Surrogate-model predictions

At the surrogate r2SCAN+rVV10 level, the hexagonal YSi2(10-11)/hexagonal NiAs(10-11) interface shows a work of separation W_sep of 2.21 J/m2.
According to surrogate r2SCAN+rVV10, the tetragonal MgF2(101)/rhombohedral NdAlO3(0001) interface has a work of separation W_sep of 1.52 J/m2.
According to surrogate r2SCAN+rVV10, the tetragonal WSi2(001)/trigonal IrGe4(10-11) interface has a work of separation W_sep of 2.79 J/m2.
According to surrogate r2SCAN+rVV10, Pm-3m RuAl(110) on P21/m ZrS3(001) (remark: this method failed a lab check: work of separation) has a work of separation W_sep of 1.7 J/m2.
According to surrogate r2SCAN+rVV10, Cmcm TiSi2(010) on P4/mbm Ta3B2(111) has a work of separation W_sep of 4.27 J/m2.
According to surrogate r2SCAN+rVV10, I4/mmm HfH2(101) on P63mc CdBr2(0001) [4H polytype] (remark: this method failed a lab check: work of separation) has a work of separation W_sep of 0.27 J/m2.
According to surrogate r2SCAN+rVV10, the cubic LaTe(100)/orthorhombic ScSi(010) interface has a work of separation W_sep of 0.93 J/m2.
According to surrogate r2SCAN+rVV10, the cubic Nb3Te(111)/trigonal SrMg2N2(0001) interface (remark: this method failed a lab check: work of separation) has a work of separation W_sep of 2.5 J/m2.
At the surrogate r2SCAN+rVV10 level, the tetragonal Pr2O2Te(101)/cubic CuBr(111)A interface shows a work of separation W_sep of 0.73 J/m2.
According to surrogate r2SCAN+rVV10, the hexagonal NiSb(10-11)/cubic MgAg(110) interface has a work of separation W_sep of 2.02 J/m2.
According to surrogate r2SCAN+rVV10, the cubic SrPd2(100)/cubic InAs(100) interface (remark: this method failed a lab check: work of separation) has a work of separation W_sep of 2.08 J/m2.
According to surrogate r2SCAN+rVV10, Fm-3m Pd(100) on C2/c GdNbO4(010) (remark: this method failed a lab check: work of separation) has a work of separation W_sep of 0.95 J/m2.